1. tetragonal Y₂ScSn (space group P4/mmm, No. 123): ML-r2SCAN predicted band-gap energy (incl. SOC) 0.00 eV
2. monoclinic Ti₂Ni₂BiAs (space group Pc, No. 7): ML-r2SCAN predicted band-gap energy (incl. SOC) 0.15 eV